Si-Al-Ge-O glass (cation ratio Si:Al:Ge = 55:35:10) | ML-r2SCAN (remark: a learned potential made the glass) | low-frequency dielectric constant 5.13
LiIn$_{2}$S$_{4}$(1 1 1) slab [Fd$\bar{3}$m] | ML-r²SCAN+D4 | work function 5.68 eV